Estimates, from a fitted model

# ML-estimated modulus of compression [GPa]; ML-estimated volume per atom [Å³]; ML-estimated melting point [kelvins]
NaTa2O6: 150 12.00 1900
K(GeTe2)2: 16 34.0 720
ZrAsCl3F6: 12 20.0 430
Pt4Nb2O9: 190 11.93 1600
MgTl2Se2: 28 27.4 970
As6N (R-3m): 43 20.5 790
VCBr3F3: 10 21.4 480
CoCS3 (R-3c, no. 167): 51 16.45 960
Ni2.55Co0.45Sn4: 120 17.69 1100
Co2MnSn0.76Sb0.24: 160 13.54 1500
LuWO4: 180 12.03 2000
Sn0.9In0.1: 48 27.1 470
Co5Si3: 210 11.12 1600
SmBTe3: 37 28.6 1200
Cr2GeRh: 170 13.26 1700
YbP5O14 (P2_1/c, no. 14): 47 13.35 1200
Mn3Cu0.53Ag0.47N0.91: 120 12.52 1400
Gd0.05Ti0.95Ni1.97: 180 12.74 1600
Be2FeH6: 80 5.96 940
ZnBr3 (R-3, no. 148): 11 31.5 460
ZnMo2O5: 170 11.15 1600
GdH1.82O0.18: 79 12.28 1500
LuGe3: 80 19.00 1200
Ta4AlSe8: 90 21.1 1800
HfB0.0288C0.9312: 240 12.68 4000
Sc1.9Fe0.1O3: 180 11.91 2400
In10Sb9: 47 34.1 770
CaMn0.3Pd0.7O3: 150 11.12 1600
Gd2Ir2Se7: 80 21.7 1600
LiEuO2: 110 12.55 1900
Mg0.96Mn0.04O2H2: 41 8.18 1000
Sm0.95Gd0.05MnO3: 160 11.79 2100